Neural-network predictions for real and hypothetical materials (not simulated directly):

ML-r²SCAN+rVV10 predicts that Pt3Sn(111) on Al-ended Ta2AlC(0001) (211 MAX structure) (remark: this method failed a lab check) has a W_sep of 3.89 J m-2.
ML-r²SCAN+rVV10 predicts that Pd(111) on a Ta-terminated Ta₂N(0001) substrate (remark: this method failed a lab check) has a W_sep of 5.71 J m-2.